ML-r²SCAN+rVV10 gives a W (110)/N-terminated Ta$_{2}$N (0001) (ε-Fe2N type) stack (remark: this method failed a lab check) a work of adhesion (lesser of the work of separation and twice the metal surface energy) of 4.0 J/m².

ML-r²SCAN+rVV10 predicts that a Pt$_{3}$Sn (111)/Ti$_{5}$Si$_{3}$ (10−10) (Mn5Si3 type) stack (remark: this method failed a lab check) has a work of adhesion (lesser of the work of separation and twice the metal surface energy) of 3.4 J/m².

ML-r²SCAN+rVV10 predicts that an In (101)/N-terminated Ti$_{3}$AlN (001) (antiperovskite type) stack (remark: this method failed a lab check) has a work of adhesion (lesser of the work of separation and twice the metal surface energy) of 1.0 J/m².

ML-r²SCAN+rVV10 gives an Os (0001)/LiGaO$_{2}$ (100) (β-NaFeO2 type) stack (remark: this method failed a lab check) a work of adhesion (lesser of the work of separation and twice the metal surface energy) of 2.2 J/m².